crystal  method  remark  valence offset (film less substrate) [eV]
P41212 TeO2(101) on R-3c Al2O3(0001)  ML-r2SCAN+rVV10 with HSE06 band edges  -  0.00
P21/c NdSe2(100) on R-3m RbHoSe2(0001)  ML-r2SCAN+rVV10 with HSE06 band edges  4f levels left out  -0.82
AlWO₄ (201̄) (C2/m) on FeP₂ (101) (Pnnm)  ML-r2SCAN+rVV10 with HSE06 band edges  -  -0.96
AlGaAs₂ (100) (P4̄m2) [zincblende (110)] on LiC (101) (Immm)  ML-r2SCAN+rVV10 with HSE06 band edges  -  2.99
Fm-3m YN(100) on P3221 SiO2(01-11)  ML-r2SCAN+rVV10 with HSE06 band edges  -  3.41
Cu₃NbS₄ (110) (P4̄3m) on Sr₂Si (100) (Pnma)  ML-r2SCAN+rVV10 with HSE06 band edges  -  -1.84
PtO₂ (110) (Pnnm) on CuInSe₂ (110) (I4̄2d)  ML-r2SCAN+rVV10 with HSE06 band edges  -  -0.52
P213 RuSi(100) on R-3m Bi2Te3(0001)  ML-r2SCAN+rVV10 with HSE06 band edges  -  0.50
ZnS (110) (F4̄3m) on BiVO₄ (111̄) (C2/c)  ML-r2SCAN+rVV10 with HSE06 band edges  -  0.83
P4mm BaTiO3(100) on P-3m1 SrMg2N2(10-11)  ML-r2SCAN+rVV10 with HSE06 band edges  -  -1.72
NaI (100) (Fm3̄m) on ZnAl₂S₄ (100) (Fd3̄m)  ML-r2SCAN+rVV10 with HSE06 band edges  -  0.94
PbF₂ (111) (Fm3̄m) on Si (110) (Fd3̄m), lattice match 3  ML-r2SCAN+rVV10 with HSE06 band edges  -  -3.02
Fm-3m YN(100) on F-43m GaN(110)  ML-r2SCAN+rVV10 with HSE06 band edges  -  1.17
P-6m2 InSe(0001) on R-3m YOF(0001), fit 3  ML-r2SCAN+rVV10 with HSE06 band edges  -  1.79
WSe₂ (0001) (P6₃/mmc) on Bi₂Al₄O₉ (010) (Pbam)  ML-r2SCAN+rVV10 with HSE06 band edges  -  1.40
ZrOS (100) (P2₁3) on ZrO₂ (001) (P4₂/nmc)  ML-r2SCAN+rVV10 with HSE06 band edges  -  2.16
F-43m CdTe(110) on P63mc InN(11-20)  ML-r2SCAN+rVV10 with HSE06 band edges  -  0.65
ScAlN₂ (010) (Pmc2₁) [wurtzite (10-10)] on SrZrO₃ (101) (Pnma)  ML-r2SCAN+rVV10 with HSE06 band edges  -  1.77
WSe₂ (0001) (P6₃/mmc) on CuGaS₂ (101) (I4̄2d)  ML-r2SCAN+rVV10 with HSE06 band edges  -  0.48
PtAs₂ (110) (Pa3̄) on SnO (001) (P4/nmm)  ML-r2SCAN+rVV10 with HSE06 band edges  -  -0.15
SnNb₂O₆ (100) (C2/c) on Ba₃P₂O₈ (0001) (R3̄m)  ML-r2SCAN+rVV10 with HSE06 band edges  -  1.04
Rb₂CaH₄ (001) (I4/mmm) on RbO (011) (Immm)  ML-r2SCAN+rVV10 with HSE06 band edges  -  -1.62
KBr (100) (Fm3̄m) on C (111) (Fd3̄m)  ML-r2SCAN+rVV10 with HSE06 band edges  -  -0.52
R-3m CaCN2(01-12) on Pca21 ZrO2(100)  ML-r2SCAN+rVV10 with HSE06 band edges  -  1.76